Estimates for ideal, clean interfaces

According to ML-predicted r²SCAN+rVV10, the CrSi2-type NbGe2(0001)/cubic FeNi3(100) interface has a work of separation of 4.49 J/m². At the ML-predicted r²SCAN+rVV10 level, Im-3m K(110) on R-3m RbErO2(10-14) (remark: this method failed a lab check: work of separation) shows a work of separation of 0.34 J/m². At the ML-predicted r²SCAN+rVV10 level, the W5Si3-type V5Si3(110)/hexagonal MoP(10-10) interface shows a work of separation of 4.3 J/m². According to ML-predicted r²SCAN+rVV10, the tetragonal Sr4P2O(101)/cubic GaSb(110) interface has a work of separation of 0.82 J/m². At the ML-predicted r²SCAN+rVV10 level, R-3m YOF(0001) on R-3m Al4C3(0001) shows a work of separation of 0.49 J/m². According to ML-predicted r²SCAN+rVV10, the hcp Er(10-10)/L12 NbRh3(100) interface has a work of separation of 4.39 J/m². According to ML-predicted r²SCAN+rVV10, the hexagonal LaGa2(10-11)/tetragonal InGaAs2(100) [zincblende (110)] interface (remark: this method failed a lab check: work of separation) has a work of separation of 1.48 J/m². At the ML-predicted r²SCAN+rVV10 level, Fm-3m CsF(110) on P63mc AlN(10-10) shows a work of separation of 1.12 J/m². At the ML-predicted r²SCAN+rVV10 level, the hexagonal Ti2AlC(0001)/hexagonal WSe2(0001) interface (remark: this method failed a lab check: work of separation) shows a work of separation of 1.71 J/m². At the ML-predicted r²SCAN+rVV10 level, the tetragonal ZrSiSe(001)/cubic Ta3Al2C(100) interface shows a work of separation of 1.56 J/m². According to ML-predicted r²SCAN+rVV10, Pm-3m PrCd(100) on P6/mmm HfB2(0001) has a work of separation of 3.94 J/m². At the ML-predicted r²SCAN+rVV10 level, the cubic TiN(100)/tetragonal AgAlS2(101) interface (remark: this method failed a lab check: work of separation) shows a work of separation of 1.11 J/m².